Neural-network predictions for materials that may not exist (not simulated directly)

When glassy Si<sub>0.03</sub>As<sub>0.41</sub>Te<sub>0.56</sub> is calculated with ML-r²SCAN with HSE06's shift (remark: a learned potential made the glass; this method failed a lab check), the predicted E<sub>g</sub> (Tauc) is 0.71 eV.